Machine-learning estimates for materials that may not exist (not calculations)

At the ML-r²SCAN+rVV10 level, Sr$_3$GaAs$_3$ [Cmce] shows an effective mass of a hole (m*$_h$) of 0.76 m_e.
According to ML-r²SCAN+rVV10 with HSE06 band edges, Cu(111) on ThO2(111) (fluorite structure) has a Φ$_{Bn}$ of 2.56 eV.
At the ML-DFT (r2SCAN) level, Y$_2$FeCuPt$_2$ [Imm2] shows a plasma frequency of 2.71 eV.
At the ML-r²SCAN+D3 level, amorphous Ge27Si9As12Te45Se7 (remark: a learned potential made the glass) shows an estimated gap without tail states of 1.09 eV.